Surrogate-model predictions

- Mo(110) bonded to Sb<sub>2</sub>O<sub>3</sub>(100): ML-r²SCAN+rVV10 (remark: this method failed a lab check: a work of adhesion's change between two substrates) work of separation 0.87 J/m²